Formula	Functional	Remark	Formation energy per atom [eV atom⁻¹]
glassy Te$_{52}$Ge$_{21}$As$_{18}$P$_9$	ML-r²SCAN+rVV10	a learned potential made the glass	0.10
glassy Te$_{0.69}$Y$_{0.31}$O$_{0.79}$N$_{0.7}$	ML-r²SCAN+rVV10	a learned potential made the glass	-1.25